Learned estimates of DFT results for possibly hypothetical materials (not first-principles results):

Calculations on the Ti2Ge(211) surface [I4/mcm] with ML-DFT-r2SCAN yield a surface energy σ of 1.99 J m⁻².
With ML-DFT-r2SCAN, we obtain for the Ir2RhFe2Sc(11-2) surface [C2/m] a surface energy σ of 2.15 J m⁻².
With ML-DFT-r2SCAN, we obtain for the In2Au4Ba(102) surface [I4/mmm] a surface energy σ of 0.59 J m⁻².
Calculations on the GaCuAgCa2(010) surface [Imm2] with ML-DFT-r2SCAN yield a surface energy σ of 0.73 J m⁻².
Calculations on the Ta3KN4(01-11) surface [P-3m1] with ML-DFT-r2SCAN yield a surface energy σ of 0.93 J m⁻².
With ML-DFT-r2SCAN, we obtain for the IrNbTi(111) surface [Cmcm] a surface energy σ of 2.62 J m⁻².
With ML-DFT-r2SCAN, we obtain for the Co4YSi(11-22) surface [P-6m2] a surface energy σ of 2.00 J m⁻².
With ML-r2SCAN+rVV10, we obtain for the Pb5V3Y2Br4Cl6(100) surface [P2] a surface energy σ of 0.16 J m⁻².
Calculations on the Bi2Mg3Ge3(100) surface [I4cm] with ML-DFT-r2SCAN yield a surface energy σ of 0.43 J m⁻².
With ML-DFT-r2SCAN, we obtain for the RhFe4V(001) surface [Cmmm] a surface energy σ of 2.49 J m⁻².
With ML-DFT-r2SCAN, we obtain for the KSiS5(110) surface [Ibam] a surface energy σ of 0.11 J m⁻².
Calculations on the ZnSr2Li(010) surface [Amm2] with ML-DFT-r2SCAN yield a surface energy σ of 0.43 J m⁻².
Calculations on the ordered Mg1.5Zn0.5BeS3(110) surface [I-42d] with ML-r2SCAN+rVV10 yield a surface energy σ of 0.74 J m⁻².
With ML-DFT-r2SCAN, we obtain for the Zn3CdBa2Sr3Sb6(01-13) surface [P3m1] a surface energy σ of 0.52 J m⁻².
With ML-DFT-r2SCAN, we obtain for the Mo2Hf2C3(141) surface [Pmn21] a surface energy σ of 2.40 J m⁻².
With ML-DFT-r2SCAN, we obtain for the CuPS(001) surface [Pnma] a surface energy σ of 0.48 J m⁻².
Calculations on the BiLa28Ca7P35(11-20) surface [P63mc] with ML-DFT-r2SCAN yield a surface energy σ of 0.88 J m⁻².
With ML-DFT-r2SCAN, we obtain for the (110) surface of CsRb3CaP [P4/nmm] a surface energy σ of 0.10 J m⁻².
With ML-DFT-r2SCAN, we obtain for the (001) surface of Ta6V5Fe [Immm] a surface energy σ of 2.54 J m⁻².
With ML-DFT-r2SCAN, we obtain for the (10-11) surface of BiPo2O5F [R3] a surface energy σ of 0.45 J m⁻².
With ML-r2SCAN+rVV10, we obtain for the ordered Ba2GeTe2.5Se1.5(-111) surface [P1] a surface energy σ of 0.42 J m⁻².
Calculations on the La3Sc(10-10) surface [P63/mmc] with ML-DFT-r2SCAN yield a surface energy σ of 0.79 J m⁻².
With ML-DFT-r2SCAN, we obtain for the Sn8Mg16Si8P31N(110) surface [P1] a surface energy σ of 0.83 J m⁻².
Calculations on the (11-20) surface of Ir5Zn [P-3m1] with ML-DFT-r2SCAN yield a surface energy σ of 2.44 J m⁻².
Calculations on the RhCr2Te3(001) surface [P-4m2] with ML-r2SCAN+rVV10 yield a surface energy σ of 0.22 J m⁻².
Calculations on the (211) surface of Mo3Sr2C [P4132] with ML-DFT-r2SCAN yield a surface energy σ of 0.98 J m⁻².
Calculations on the Ga6InMg(111) surface [Pmm2] with ML-DFT-r2SCAN yield a surface energy σ of 0.52 J m⁻².
With ML-DFT-r2SCAN, we obtain for the (101) surface of FeGa [Pmma] a surface energy σ of 1.38 J m⁻².
Calculations on the (121) surface of Ge3Mg7Ga4 [Immm] with ML-DFT-r2SCAN yield a surface energy σ of 0.64 J m⁻².
Calculations on the Ti9C5(01-12) surface [R-3m] with ML-DFT-PBEsol yield a surface energy σ of 2.21 J m⁻².
Calculations on the (0001) surface of LiZn4Ir [P-6m2] with ML-DFT-r2SCAN yield a surface energy σ of 1.00 J m⁻².
Calculations on the CaNaB5O9(001) surface [P21/c] with ML-DFT-r2SCAN yield a surface energy σ of 0.62 J m⁻².